amorphous As81La14Sr5 oxynitride with 12% N was studied in ML-HSE06 (remark: a learned potential made the glass), where its estimated energy gap including band tails equals 3.92 eV.
Within ML-r2SCAN+D3, glassy S$_{0.56}$Sb$_{0.3}$Ga$_{0.14}$ (remark: a learned potential made the glass) is found to have an estimated band gap (tail states excluded) of 1.66 eV.